# Estimates from a network trained on simulations for real and hypothetical materials (not calculations)

We ran ML-DFT-r2SCAN on PdIn on Ga2AsSb(110) and found that its interface energy is 0.6 J m-2.
We ran ML-r²SCAN+rVV10 with HSE06 band edges on an iodine dopant on a tellurium site in Cu<sub>3</sub>NbTe<sub>4</sub> (space group P-43m, no. 215) (in the growth that favours it most) (remark: further charges may be stable) and found that its formation energy (E<sub>F</sub> = E<sub>g</sub>/2) is 1.3 eV.
We ran ML-r²SCAN+rVV10 with HSE06 band edges on Fm-3m LaS(100) on Imma MgB7(001) (remark: this method failed a lab check) and found that its electron barrier height is 0.9 eV.
We ran ML-r²SCAN+rVV10 on FeGa2S5 (space group P2/c) and found that its effective mass of a hole (m*<sub>h</sub>) is 2.6 m0.
We ran ML-r²SCAN+rVV10 on amorphous Ge36Si16Te37S11 (remark: a learned potential made the glass) and found that its mass per unit volume is 4.6 g/cm3.
When amorphous La52Si48 oxide is calculated with an ML model of a learned potential, the density (d) is 4.7 g/cm3.
When B22P3SeS3 (space group P3) (at 300 K) is calculated with ML-r²SCAN+rVV10, the κ<sub>L</sub> (isotopically pure) is 90 W/m·K.
We ran ML-DFT-r2SCAN on PtTi<sub>23</sub> (space group Pm-3n, no. 223) and found that its shear modulus μ is 41 GPa.
We ran ML-r²SCAN+rVV10 on double-layer TaTiS<sub>4</sub> (remark: this method failed a lab check) and found that its reversible work of separation per unit interface area is 0.34 J m-2.
When Ti2TaO6 (space group P42/mnm) is calculated with ML-DFT-r2SCAN, the shear modulus μ is 112 GPa.
When MgO-Bi<sub>2</sub>O<sub>3</sub>-P<sub>2</sub>O<sub>5</sub> glass (28.8 mol% Bi<sub>2</sub>O<sub>3</sub> and 2 mol% P<sub>2</sub>O<sub>5</sub>, balance MgO) is calculated with ML-r²SCAN+rVV10 (remark: a learned potential made the glass), the mass per unit volume is 6.3 g/cm3.
We ran ML-DFT-r2SCAN on crystalline Ni3TiN4 on amorphous ZrO2 with 4.5 O/nm² between them (remark: a learned potential made the glass) and found that its rigid work of separation is 3.5 J m-2.
When a Cd<sub>3</sub>Be/amorphous SiO<sub>2</sub> gate stack is calculated with ML-DFT-r2SCAN (remark: a learned potential made the glass), the rigid work of separation is 0.3 J m-2.
When the rhombohedral BiFeO<sub>3</sub> (11-20)/tetragonal Bi<sub>2</sub>O<sub>2</sub>Te (103) interface is calculated with ML-r²SCAN+rVV10 with HSE06 band edges, the hole barrier from the film into the substrate is -1.9 eV.
When F on O's site in CuPdP2O7 (space group Imma) (in the growth that favours it most) is calculated with ML-r²SCAN with HSE06 band edges (remark: further charges may be stable), the formation energy (E<sub>F</sub> = E<sub>g</sub>/2) is 1.1 eV.
When the (110) surface of AgMgAlSe3 (space group Cm) is calculated with ML-r²SCAN+rVV10, the E<sub>surf</sub> is 0.5 J m-2.
When a Co (0001)/NaTaO<sub>3</sub> (010) stack is calculated with ML-r²SCAN+rVV10 with HSE06 band edges, the electron barrier height is 0.4 eV.
We ran ML-r²SCAN+rVV10 on a neutral cesium-site vacancy in CsRbNaP (space group P-3m1, no. 164) (Cs-rich) and found that its formation energy E<sub>f</sub> is 1.4 eV.
When a magnesium dopant on an yttrium site in YAl<sub>7</sub>N<sub>8</sub> (space group Cm, no. 8) is calculated with ML-DFT-HSE06 (remark: further charges may be stable), the charge-state transition level (0/-) referenced to the VBM is 0.9 eV.
When Al<sub>2</sub>O<sub>3</sub>-GeO<sub>2</sub>-Ta<sub>2</sub>O<sub>5</sub> glass (38.9 mol% Al<sub>2</sub>O<sub>3</sub> and 19.8 mol% Ta<sub>2</sub>O<sub>5</sub>, balance GeO<sub>2</sub>) is calculated with ML-r²SCAN with HSE06's shift (remark: a learned potential made the glass; this method failed a lab check), the predicted Tauc optical gap is 5.0 eV.
When monolayer ZrNCl on Tl(10-10) is calculated with ML-r²SCAN+rVV10, the unrelaxed W<sub>sep</sub> is 0.3 J m-2.
We ran ML-DFT-r2SCAN on Zr<sub>2</sub>RuPtRh<sub>6</sub>Se<sub>2</sub> (space group P-3m1, no. 164) and found that its predicted bandgap energy is 0.0 eV.
We ran ML-r²SCAN+U on Ra6Mn2GaFeO13 (space group R3) and found that its shear modulus μ is 46 GPa.
When Be on Si's site in CaMgSi (space group Pnma) (in the growth that favours it most) is calculated with ML-r²SCAN with HSE06 band edges (remark: further charges may be stable), the formation energy (E<sub>F</sub> = E<sub>g</sub>/2) is 1.5 eV.
We ran ML-DFT-r2SCAN on Te<sub>83</sub>S<sub>12</sub>Si<sub>5</sub> glass (remark: a learned potential made the glass) and found that its zero-frequency dielectric constant is 32.
We ran ML-HSE06 on a learned potential's paths on migration of the sodium vacancy in Na<sub>14</sub>Zn<sub>2</sub>O<sub>9</sub> (space group P-3, no. 147) (ion charge: 1, path: the easiest) and found that its diffusion energy barrier is 0.5 eV.
We ran ML-r²SCAN with HSE06 band edges on an iridium dopant on a zirconium site in Ba<sub>2</sub>ZrTiS<sub>6</sub> (space group R-3m, no. 166) (remark: further charges may be stable) and found that its charge-state transition level (0/-) referenced to the VBM is 0.5 eV.
When Y<sub>3</sub>La<sub>2</sub>Bi<sub>3</sub> (space group Pm-3m, no. 221) is calculated with ML-DFT-r2SCAN, the incompressibility is 56 GPa.
We ran ML-DFT-HSE06 on N on S's site in Ge3Se5S7 (space group P63) (remark: further charges may be stable) and found that its charge-state transition level (0/-) referenced to the VBM is 1.0 eV.
We ran ML-r²SCAN+rVV10 with HSE06 band edges on monolayer antimonene on Pt(111) (remark: this method failed a lab check) and found that its electron barrier height is 1.0 eV.
We ran ML-r²SCAN with HSE06 band edges on GaP (110) covered by ZrRu<sub>2</sub> (remark: this method failed a lab check) and found that its electron barrier height is 1.0 eV.
When Sr<sub>2</sub>InRhO<sub>6</sub> (space group Fm-3m, no. 225) is calculated with ML-DFT-r2SCAN, the incompressibility is 160 GPa.